Estimated by a model fitted to DFT

ML-predicted r2SCAN+rVV10 gives a Tl(0001) coating on YSi(010) (remark: this method has passed no lab check, and failed one on pairs that react) a work of interfacial separation per unit area of 1.3 J m-2. ML-predicted r2SCAN+rVV10 gives the LaMg(110)/ZnWO4(110) interface (remark: this method failed a lab check: work of separation) an interface separation energy of 2.74 J m-2. ML-predicted r2SCAN+rVV10 gives the FePt(001)/Sb(0001) interface an interface separation energy of 2.39 J m-2. ML-predicted r2SCAN+rVV10 predicts that the Re(0001)/Hf2S(10-12) interface has an interface separation energy of 4.07 J m-2. ML-predicted r2SCAN+rVV10 gives a V(110) coating on MoN(0001) (remark: this method has passed no lab check, and failed one on pairs that react) a work of interfacial separation per unit area of 6.24 J m-2. ML-predicted r2SCAN+rVV10 gives the TiSe2(0001)/BaAgSb(0001) interface (remark: this method failed a lab check: work of separation) an interface separation energy of 0.78 J m-2. ML-predicted r2SCAN+rVV10 predicts that the RbBr(100)/Ba3V2O8(01-12) interface has an interface separation energy of 0.36 J m-2. ML-predicted r2SCAN+rVV10 gives P4132 Mo3Al2C(100) on P6/mmm VB2(10-12) an interface separation energy of 4.95 J m-2. ML-predicted r2SCAN+rVV10 gives the BiInO3(110)/LiF(100) interface an interface separation energy of 0.33 J m-2. ML-predicted r2SCAN+rVV10 gives an Ag(111) coating on Nb-terminated NbB2(0001) (remark: this method has passed no lab check, and failed one on pairs that react) a work of interfacial separation per unit area of 3.29 J m-2. ML-predicted r2SCAN+rVV10 gives the Ti2AlC(0001)/VRh3(100) interface an interface separation energy of 5.51 J m-2. ML-predicted r2SCAN+rVV10 predicts that the Nb3Ge(100)/CuBS2(101) interface (remark: this method failed a lab check: work of separation) has an interface separation energy of 2.65 J m-2. ML-predicted r2SCAN+rVV10 gives the Pd3S(001)/Ti3AlC2(0001) interface an interface separation energy of 4.45 J m-2. ML-predicted r2SCAN+rVV10 gives the monoclinic MoTe2(001)/PbS(111) interface (remark: this method failed a lab check: work of separation) an interface separation energy of 0.3 J m-2. ML-predicted r2SCAN+rVV10 predicts that the Ni3Se2(10-11)/BiSe2(100) interface (remark: this method failed a lab check: work of separation) has an interface separation energy of 0.98 J m-2. ML-predicted r2SCAN+rVV10 predicts that the YGa2(0001)/Li2PdO2(001) interface (remark: this method failed a lab check: work of separation) has an interface separation energy of 3.11 J m-2. ML-predicted r2SCAN+rVV10 predicts that Cmcm YGe3(010) on Pm-3m CuAu3(110) has an interface separation energy of 3.05 J m-2. ML-predicted r2SCAN+rVV10 predicts that the GaAs(111)B/La2O2S(0001) interface has an interface separation energy of 0.98 J m-2. ML-predicted r2SCAN+rVV10 gives the Fe(110)/TaO2(110) interface an interface separation energy of 2.31 J m-2. ML-predicted r2SCAN+rVV10 predicts that the MnAl(001)/FeAl3Si2(100) interface has an interface separation energy of 3.3 J m-2. ML-predicted r2SCAN+rVV10 gives P4/mmm Ba2Nb5O9(001) on R-3m B13C2(01-15) an interface separation energy of 1.62 J m-2. ML-predicted r2SCAN+rVV10 gives a Pb(001) coating on OsO2(110) (remark: this method has passed no lab check, and failed one on pairs that react) a work of interfacial separation per unit area of 1.36 J m-2. ML-predicted r2SCAN+rVV10 predicts that the Ca(100)/Co2FeAl(110) interface has an interface separation energy of 2.42 J m-2. ML-predicted r2SCAN+rVV10 gives P-3m1 TiSe2(0001) on Pca21 ZrO2(100) (remark: this method failed a lab check: work of separation) an interface separation energy of 0.3 J m-2. ML-predicted r2SCAN+rVV10 gives the ZrB2(10-11)/monoclinic Ga2O3(100) interface (remark: this method failed a lab check: work of separation) an interface separation energy of 1.16 J m-2. ML-predicted r2SCAN+rVV10 predicts that the Cr3C2(001)/NiSi(001) interface has an interface separation energy of 3.86 J m-2. ML-predicted r2SCAN+rVV10 predicts that the ZrRu(100)/LaS(100) interface has an interface separation energy of 2.6 J m-2. ML-predicted r2SCAN+rVV10 predicts that Pm-3m ErMg(100) on P63/mmc Ho(0001) has an interface separation energy of 2.4 J m-2. ML-predicted r2SCAN+rVV10 predicts that the TiIr3(110)/NbPd3(112) interface has an interface separation energy of 4.54 J m-2. ML-predicted r2SCAN+rVV10 predicts that Pm-3n V3Si(111) on Pm-3m HfIr3(111) has an interface separation energy of 4.9 J m-2. ML-predicted r2SCAN+rVV10 gives the RuB2(110)/MoP(0001) interface an interface separation energy of 5.28 J m-2. ML-predicted r2SCAN+rVV10 predicts that the HoS(100)/K2S(111) interface (remark: this method failed a lab check: work of separation) has an interface separation energy of 0.34 J m-2.